yttrium aluminum nitride YAl3N4 (#13)
functional: ML-r2SCAN meta-GGA
sub-gap reflectivity R: 0.156

BaZn2LiV2O8 (#2)
functional: ML-HSE06 hybrid DFT
sub-gap reflectivity R: 0.098

Lu3SbP18O51 (#59)
functional: ML-r2SCAN meta-GGA
sub-gap reflectivity R: 0.0520

SrMgSi2O6 (C2/c)
functional: ML-HSE06 hybrid DFT
sub-gap reflectivity R: 0.0628

potassium titanium iodide KTiI3 (#15)
functional: ML-r²SCAN+U+rVV10 and PBEsol+U
sub-gap reflectivity R: 0.112

AcFeGe2O7 (#14)
functional: ML-HSE06 hybrid DFT
sub-gap reflectivity R: 0.098

SiTeS (#12)
functional: ML-r²SCAN and r²SCAN+rVV10
sub-gap reflectivity R: 0.152

Ba3(BO3)(PO4) (#186)
functional: ML-r2SCAN meta-GGA
sub-gap reflectivity R: 0.073